Learned estimates of DFT results for materials that may not exist

Tl$_2$BaTe$_2$ (R$\bar{3}$m), $\mathrm{Sn_{Tl}}$ center, Δμ at the growth limit of lowest defect ΔH$_f$ by ML-r2SCAN+rVV10 with HSE06 band edges (remark: further charges may be stable) => defect formation energy E^f for a mid-gap Fermi level 0.60 eV
LuTaO$_4$ (lutetium orthotantalate) (P2/c), $\mathrm{O_{i}}$ center, Δμ at the growth limit of lowest defect ΔH$_f$ by ML-r2SCAN with HSE06 band edges (remark: further charges may be stable) => defect formation energy E^f for a mid-gap Fermi level 2.18 eV
Bi4Ge3O12 (I-43d), F on O's site, in the growth that favours it most by ML-r2SCAN with HSE06 band edges (remark: further charges may be stable) => defect formation energy E^f for a mid-gap Fermi level 0.73 eV
ZnBe4Te5 (Cmc21), Zn vacancy, in the growth that favours it most by ML-r2SCAN+rVV10 with HSE06 band edges (remark: further charges may be stable) => defect formation energy E^f for a mid-gap Fermi level -0.05 eV
Ba$_2$AgSb (Fm$\bar{3}$m), $\mathrm{V_{Ag}}$ center, Δμ at the growth limit of lowest defect ΔH$_f$ by ML-r2SCAN+rVV10 with HSE06 band edges (remark: further charges may be stable) => defect formation energy E^f for a mid-gap Fermi level 0.12 eV
CdBeTe$_2$ (I$\bar{4}$2d), $\mathrm{Br_{Te}}$ center, Δμ at the growth limit of lowest defect ΔH$_f$ by ML-r2SCAN+rVV10 with HSE06 band edges (remark: further charges may be stable) => defect formation energy E^f for a mid-gap Fermi level 1.04 eV
Ag$_2$ZnSiTe$_4$ (I$\bar{4}$), $\mathrm{Ga_{Si}}$ center, Δμ at the growth limit of lowest defect ΔH$_f$ by ML-r2SCAN+rVV10 with HSE06 band edges (remark: further charges may be stable) => defect formation energy E^f for a mid-gap Fermi level -0.16 eV
BaNi$_3$Se$_4$ (P$\bar{1}$), $\mathrm{La_{Ni}}$ center, Δμ at the growth limit of lowest defect ΔH$_f$ by ML-r2SCAN+rVV10 with HSE06 band edges (remark: further charges may be stable) => defect formation energy E^f for a mid-gap Fermi level 2.41 eV